These calculated values have been blurred a little, so none is exact.

Based on approximate r2SCAN with HSE06 band edges, the electron barrier for a ScNi₅/Si(100) stack (remark: this method failed its lab check) is estimated at 0.15 eV.
Within approximate hybrid DFT (HSE06), the binding energy (positive if they attract) (between neutral defects) for O on N's site next to Zn on Al's site in wurtzite AlN (P63mc) comes to about 5.3 eV.
The hole barrier from the lower sheet into the upper for a MgI₂/InSe van der Waals heterostructure (remark: this method failed a lab check: barrier for holes), according to approximate r2SCAN+rVV10 with HSE06 band edges, is about 0.25 eV.
Evaluating the transition level above valence band (+1/0) for the nitrogen-vacancy pair (N_{C}–v_{Si}) in 4H-SiC (P6₃mc) (remark: N_C–v_Si can rearrange into a lower defect) with approximate DFT (r2SCAN) gives about -0.34 eV.
The approximate hybrid DFT (HSE06) number for the binding energy (positive if they attract) (between neutral defects) of the aluminum-fluorine pair (Al_{Hf}–F_{O}) in HfZrO₄ (Pc, an ordered alloy) is 4.65 eV.
Using approximate HSE06+SOC, we find that the electron barrier from the first layer into the second for the AlₓGa₁₋ₓN (x = 0.75)–In₀.₀₆₂₅Al₀.₃₇₅Ga₀.₅₆₂₅N heterointerface, pseudomorphic on AlN(0001) is about -1.03 eV.
